Properties predicted by machine learning for real and hypothetical materials.

[ML-DFT-r2SCAN] orthorhombic GaFe6B2 (Immm, orthorhombic): plasma frequency = 3.17 eV
[ML-DFT-r2SCAN] LiLa8Mg3Pt8 (P42nm): plasma frequency = 2.62 eV
[ML-DFT-r2SCAN] cubic Ga3IrZr (Pm-3m, cubic): plasma frequency = 3.43 eV
[ML-r²SCAN+rVV10] rhombohedral Zn2Mg2Sr (R-3m, rhombohedral): plasma frequency = 5.28 eV
[ML-r²SCAN, from the Fermi surface] rhombohedral Co5Nb2Na3As5 (R3c, rhombohedral): mean plasma frequency = 1.34 eV
[ML-DFT-r2SCAN] cubic BiAuGa4 (F-43m, cubic): plasma frequency = 7.14 eV
[ML-r²SCAN, from the Fermi surface] MnCa7 (Im-3m): mean plasma frequency = 3.06 eV
[ML-DFT-r2SCAN] triclinic Nb3AlO6 (P-1, triclinic): plasma frequency = 1.16 eV